ML estimates for known or invented materials (not simulated directly):

compound & symmetry & case & functional & γ$_{surf}$ [J m-2] \\
\hline
Er2Ir6B & Fm-3m & (110) surface & ML-r²SCAN & 2.57 \\
Ca & P6/mmm & (21-31) surface & ML-r²SCAN & 0.53 \\
TlNiUS3 & Cmcm & (041) surface & ML-r2SCAN+rVV10 & 0.54 \\
EuBr$_2$·6H$_2$O & P321 & (0001)-oriented surface & ML-r²SCAN & 0.15 \\